ML-r²SCAN with hybrid band edges gives amorphous Sc0.9B0.1O1.5 on In2AsP (remark: a learned potential made the glass; this method failed a lab check) a conduction band offset ΔEc (positive if lower in In2AsP) of 3.11 eV. ML-r²SCAN predicts that NbC [No. 194] has a plasma frequency of 4.02 eV.